Estimated by a model fitted to DFT

film of rhombohedral MgB₉N(0001) on hexagonal MoSe₂(0001) by ML-predicted r²SCAN+rVV10 => work of separation 0.47 J/m²